Formula; Symmetry; System; Theory; Remark; Result
PtSi(111) covered by AgMg(110); -; -; ML-r2SCAN+rVV10; this method failed a lab check; separation work 2.24 J/m²
Bi2Ga7S; R-3m; -; ML-r2SCAN+rVV10; -; E_f -0.08 eV atom⁻¹
amorphous La0.49Si0.46W0.05O1.81; -; -; ML-r²SCAN; a learned potential made the glass; static relative permittivity εr 14.1
Ba6TeS5; C2/m; -; ML-r2SCAN and r2SCAN+rVV10; -; high-frequency dielectric constant 4.61
Rh; -; Hf in dilute solid solution; ML-r²SCAN; -; solution energy referenced to the solute's elemental chemical potential -2.62 eV
Pd2Si(10-10) [P-62m]/MoS2(0001) [P63/mmc] stack; -; -; ML-r2SCAN+rVV10 with HSE06 band edges; this method failed a lab check; n-type SBH 0.50 eV
Y2MgSi2; P4/mbm; -; ML-r²SCAN; -; room-temperature resistivity 32.1 μΩ cm
TaB(101) covered by Pt(001); -; -; ML-r2SCAN+rVV10; this method failed a lab check; separation work 5.03 J/m²
TaB2/Si(110) stack, with segregated Ca; -; -; ML-r²SCAN; -; areal energy density of the interface 0.78 J/m²
Sn3Ni–amorphous Al2O3 interface; -; -; ML-r²SCAN; a learned potential made the glass; ideal work of separation with unrelaxed surfaces 0.35 J/m²
HfO2; Pca21; scandium at the hafnium position; ML-PBE0; further charges may be stable; (0/-1) defect level above the top of the valence band 1.08 eV
MgNbO3F; C2/m; (40-1) surface; ML-r²SCAN; -; valence band maximum below the vacuum level 7.26 eV
SrZnAsF; P4/nmm; Y on Sr's site; ML-r2SCAN with HSE06 band edges; further charges may be stable; (+1/0) defect level above the top of the valence band 1.41 eV
RbSiAuC2; Pnma; -; ML-r²SCAN; -; shear modulus μ 42.1 GPa
BaAu2Sc2; I4/mmm; -; ML-r²SCAN; -; E_f -0.68 eV atom⁻¹
Ta3Ru8Al5; I4/mmm; -; ML-r²SCAN; -; E_f -0.82 eV atom⁻¹
Mn4Ga5As; Pna21; -; ML-PBEsol; -; shear modulus μ 63 GPa
ScAlO3(10-1) slab; P21/m; -; ML-PBEsol; -; valence band maximum below the vacuum level 6.62 eV
ZrF4; P21/c; -; ML-HSE06; -; predicted Eg 7.67 eV
Ba2Ca(BO3)2; C2/m; lithium in an interstitial position, under the most favorable growth conditions for the defect; ML-r2SCAN with HSE06 band edges; further charges may be stable; formation energy with the Fermi level at midgap 0.25 eV
TiNi/F-terminated diamond(100) stack; -; -; ML-r²SCAN; -; areal energy density of the interface -2.21 J/m²
Y2SiO5; C2/c; -; ML-HSE06; -; high-frequency dielectric constant 3.13
amorphous Ta0.43Ti0.4Hf0.17O2.21; -; -; ML-r2SCAN+rVV10; a learned potential made the glass; density 6.67 g/cm³
LuCu3S3; R-3; -; ML-HSE06; -; predicted Eg 2.35 eV
AgMnP2O7; P21/c; -; ML-r2SCAN and HSE06; -; static dielectric constant κ 8.9
Zn3O2S; P42/mnm; -; ML-r2SCAN+rVV10; -; hole mass 1.17 mₑ
GaPO4(01−12) covered by Au(001); -; -; ML-r2SCAN+rVV10; this method failed a lab check; separation work 0.59 J/m²
Sr4As2Bi5(001) slab; P2/m; -; ML-r2SCAN+rVV10; -; vacuum work function 3.89 eV
TiReOs6; P-6m2; -; ML-r²SCAN; -; predicted Eg 0.00 eV
amorphous Ge0.8Sc0.2O1.9/ML MoSe2; -; -; ML-r2SCAN with hybrid band edges; "a learned potential made the glass; this method failed a lab check"; ΔEc (Ge0.8Sc0.2O1.9 relative to MoSe2) 0.44 eV
amorphous Al0.74P0.16Si0.1O1.71; -; -; ML-r2SCAN+rVV10; a learned potential made the glass; Young's modulus of elasticity 118 GPa
HfTi2Al(130) slab; Cmcm; -; ML-r²SCAN; -; vacuum work function 3.95 eV